These calculated values have been blurred a little, so none is exact

approximate HSE06 gives the Ti_Si–S_C complex in 4H-silicon carbide a binding energy (positive if they attract) (between neutral defects) of 1.64 eV.